Crystal  Space group  Case  Theory  Remark  Result
SnZr2MnO6  P-6m2, hexagonal  300 K  ML-r²SCAN+U  -  frequency below which heat is carried (90%) 250 cm-1
MgHf2O5  Cmcm  interstitial H, in the growth that favours it most  ML-r²SCAN with HSE06 band edges  further charges may be stable  formation energy with Fermi level at valence band top (charge +1) -2.4 eV